# A fitted model's guesses (not calculations)

Calculations on Cs3KSe4 (space group Immm) with ML-r2SCAN+rVV10 (remark: without LO-TO splitting) yield a top zone-centre optical mode of 252 cm-1.